Surrogate-model predictions

Calculations on Pm$\bar{3}$m TmIn$_{3}$(110) on top of Cmcm Pd$_{3}$S(001) with surrogate r²SCAN+rVV10 yield a work of interfacial separation of 3.2 J/m^2.
With surrogate r²SCAN+rVV10, we obtain for Cmcm BaPd(010) on top of Fm$\bar{3}$m SnF$_{3}$(110) (remark: this method failed a lab check: work of separation) a work of interfacial separation of 2.2 J/m^2.